Rough figures, taken from calculations and perturbed at random

At the approximate HSE level, B on Si's site next to In on Si's site in diamond cubic Si [Fd-3m] shows a binding energy (positive if they attract) (B_Si(-1) + In_Si(0) → B_Si–In_Si(-1)) of 0.1 eV.
At the approximate HSE level, a defect pair of an Y atom occupying a Hf lattice site and a Lu atom occupying a Hf lattice site in baddeleyite-type HfO2 (remark: the host may rearrange around Lu_Hf–Y_Hf(+2); the host may rearrange around Lu_Hf–Y_Hf(+1)) shows a transition level below conduction band (+2/+1) of 5.57 eV.